Neural-network predictions for materials that may not exist

Compound & Symmetry & Functional & Electronic dielectric constant \\
\hline
triclinic Bi₂Cr₅O₁₈ & P1, no. 1 & ML-r2SCAN and r2SCAN+rVV10 & 4.37 \\
monoclinic lead diselenide (PbSe₂) & C2/c, no. 15 & ML-r2SCAN and r2SCAN+rVV10 & 14.3 \\
monoclinic Ca₃OF₅ & C2/m, no. 12 & ML-r2SCAN+U and HSE06 & 2.19 \\
triclinic K₂U₂V₂Sb₂P₄O₂₇ & P1̄, no. 2 & ML-r²SCAN & 3.17 \\